Machine-learning estimates, not calculations

{"formula": "Fm-3m CeO2(111) on P4/nmm SnO(001)", "xc": "ML-estimated r²SCAN+rVV10", "work of separation [J/m²]": 0.29}
{"formula": "orthorhombic diniobium carbide (100) on trigonal hafnium disulfide (0001)", "xc": "ML-estimated r²SCAN+rVV10", "remark": "this method failed a lab check: work of separation", "work of separation [J/m²]": 1.86}
{"formula": "β′-NbRu(101) on hcp erbium(0001)", "xc": "ML-estimated r²SCAN+rVV10", "work of separation [J/m²]": 3.56}
{"formula": "orthorhombic Pt₂Ge₃(201) on trigonal Ni₂In₃(011̄1)", "xc": "ML-estimated r²SCAN+rVV10", "work of separation [J/m²]": 1.89}